# Neural-network predictions for real and hypothetical materials

We ran ML-r2SCAN on AlN2PTi4 (P-6m2) and found that its largest principal plasma frequency is 2.99 eV.